Surrogate-model predictions for possibly hypothetical materials

ML-evGW0 run on La3ZnScSe7 (P63) finished: predicted VBM–CBM gap = 3.03 eV